Surrogate-model predictions

Within surrogate HSE06, the Hf_i defect directly beside the Fe interstitial in monoclinic HfO2 (space group P21/c) is found to have a binding energy for all-neutral constituents of 0.91 eV.